AuH2N10O4F12 [No. 2] | ML-r2SCAN+rVV10 | magnetic moment 0.010 μ_B/atom
Th4H4Se4Mo [C2/c] | ML-r2SCAN+rVV10 (remark: probably metallic, and in good metals electrons carry most of the heat) | minimum lattice thermal conductivity 0.682 W/m·K
Ca9Zr3Ni3Ge11 [No. 143] | ML-DFT (r2SCAN) | bulk modulus of elasticity 65 GPa
Ca2Rh3 [Immm] | ML-DFT (r2SCAN) | interband contribution to ε2 at 3 eV 11.9
Co4FeGe6 [No. 121] | ML-DFT (r2SCAN) | stiffness coefficient c33 283 GPa
TaMnGeC [No. 164] | ML-DFT (r2SCAN) | fraction of incident sunlight absorbed by an opaque specimen 43.0 %
Na4Zn6SiSnAs8 [No. 21] | ML-r2SCAN+rVV10 shifted to the HSE06 gap | Δn(589 nm) 0.30
CaFeGa11 [C2/m] | ML-DFT (r2SCAN) | interband contribution to ε2 at 1 eV 71
a-Ge14Sb26Sn60 | ML-r2SCAN+rVV10 (remark: a learned potential made the glass) | mean coordination number (MCN) 4.3
Fm-3m Al(100) on R-3m PdCoO2(01-12) | ML-r2SCAN+rVV10 | work function of Al minus that of PdCoO2 -0.73 eV
NbCuZn11 [No. 12] | ML-DFT (r2SCAN) | fraction of incident sunlight absorbed by an opaque specimen 40.3 %
LiTlSi2F12 [No. 88] | ML-r2SCAN shifted to the HSE06 gap | E_onset (direct absorption, α = 10/μm) 6.43 eV
Ag2Rh (101) [No. 140] | ML-DFT (r2SCAN) | isotropic surface stress f (tensile positive) 1.30 N/m
schuetteite (trimercury dioxide sulfate) [No. 152] | ML-r2SCAN+rVV10 | atomic volume 14.7 Å^3/atom
Li2InO2F [No. 59] | ML-r2SCAN shifted to the HSE06 gap | long-wavelength refractive-index anisotropy 0.057
Cs2Na3LiI6 [No. 12] | ML-r2SCAN+rVV10 | ρ 3.95 g/cm^3